Within ML-r²SCAN+rVV10 with HSE06 band edges, Ba4Sb2S(001) (I4/mmm) with a PdCu3(110) overlayer (remark: this method failed a lab check) is found to have an n-type Schottky barrier height of 0.19 eV.
the CdS(0001)/La2Ni3 interface was studied in ML-r²SCAN with HSE06 band edges (remark: this method failed a lab check), where its n-type Schottky barrier height equals -0.43 eV.